Estimated by a model fitted to DFT

compound & theory & remark & work of separation [J/m²] \\
\hline
R-3m MoB2(10-14) on Cmcm NiB(110) & ML-r2SCAN+rVV10 & - & 4.1 \\
Ni(111) on a Pm(0001) substrate & ML-r2SCAN+rVV10 & - & 3.58 \\
Ru(0001) on an YTaO$_4$(001) substrate & ML-r2SCAN+rVV10 & this method failed a lab check: work of separation & 1.42 \\
Pnnm PtGe2(110) on P4/mmm FeNi(101) & ML-r2SCAN+rVV10 & - & 2.73 \\